Compound; Symmetry; Method; Plasma frequency [eV]
ZrCrMn; Imma; ML-r²SCAN; 2.82
Nb2V6POs3C4; P3m1; ML-r²SCAN; 3.31